A fitted model's guesses for possibly hypothetical materials (not first-principles results):

ML-DFT (r2SCAN) predicts that a (103) slab of scandium aluminum germanide Sc2AlGe3 (Pnma) has a vacuum work function of 4.1 eV.
ML-r²SCAN and r²SCAN+rVV10 predicts that Ga2S2Te2Zn (C2) has a static k value of 10.
ML-DFT (r2SCAN) predicts that the (111) surface of HoGd7O12 (I212121) has a specific surface energy of 1.1 J/m².
ML-DFT (r2SCAN) predicts that Ni3Sc on amorphous HfO2 with 4.5 O/nm² between them (remark: a learned potential made the glass; this method failed a lab check) has a metal gate effective work function of 4.2 eV.
ML-DFT (r2SCAN) predicts that intermetallic TiRh3Ir8 (P-3m1) has a predicted band gap Eg of 0.0 eV.
ML-r²SCAN+rVV10 predicts that the aluminum–bismuth anti-site defect pair in bismuth aluminum antimonide BiAlSb2 (I-42d) (charge: 0) has an E_f (close antisite pair) of 0.6 eV.
ML-DFT (r2SCAN) gives amorphous magnesium silicon titanium oxynitride (Mg0.73Si0.22Ti0.05O0.689N0.387) (remark: a learned potential made the glass) a formation energy of -2.2 eV atom⁻¹.
ML-r²SCAN+rVV10 gives MnSb4Se7 (C2/m) a hole effective mass of 0.5 m₀.
ML-r²SCAN+rVV10 predicts that 1L Bi2Se3 in contact with Ag(111) has a rigid work of separation of 0.8 J/m².
an ML model of a dielectric-dependent hybrid+SOC gives the CaZrO3/BaTiO3 heterojunction, (001) orientation, at the in-plane lattice constant of LaInO3 (remark: this method failed a lab check) an Ev(first layer) - Ev(second layer) of -0.8 eV.
ML-r²SCAN+rVV10 gives amorphous Sn0.57Al0.29Si0.14Ox (remark: a learned potential made the glass) a Young's modulus of 127 GPa.
an ML model of an optimally tuned hybrid with spin-orbit coupling predicts that La7BPtO14 (I4/mmm) has a predicted band gap Eg of 3.7 eV.